Approximate values from a learned model for real and hypothetical materials.

[ML-r2SCAN+rVV10] monolayer PdSe2/Ti3C2Cl2 interface: unrelaxed work of separation W_sep = 0.21 J/m2